Estimated by a model fitted to DFT

{"formula": "cubic K2Pt(110) on half-Heusler TaRuSb(110)", "xc": "estimated r2SCAN+rVV10", "work of separation [J/m²]": 1.7}
{"formula": "fcc Pd(100) on orthorhombic CaBr2(010)", "xc": "estimated r2SCAN+rVV10", "remark": "this method failed a lab check: work of separation", "work of separation [J/m²]": 0.8}
{"formula": "cubic TaIr3(111) on trigonal MgO2H2(0001)", "xc": "estimated r2SCAN+rVV10", "remark": "this method failed a lab check: work of separation", "work of separation [J/m²]": 0.5}
{"formula": "fcc Pt(111) on cubic Ir3Ge7(110)", "xc": "estimated r2SCAN+rVV10", "work of separation [J/m²]": 3.5}
{"formula": "hexagonal NbN(10-10) on orthorhombic ZrPtGe(101)", "xc": "estimated r2SCAN+rVV10", "work of separation [J/m²]": 2.2}
{"formula": "hexagonal LiPd(0001) on orthorhombic ZrSi(001)", "xc": "estimated r2SCAN+rVV10", "work of separation [J/m²]": 3.4}
{"formula": "Pm-3m YPd3(111) on Fd-3m ZnGa2O4(111)", "xc": "estimated r2SCAN+rVV10", "remark": "this method failed a lab check: work of separation", "work of separation [J/m²]": 3}
{"formula": "cubic Co2MnSi(111) on rhombohedral TlErS2(0001)", "xc": "estimated r2SCAN+rVV10", "remark": "this method failed a lab check: work of separation", "work of separation [J/m²]": 1.1}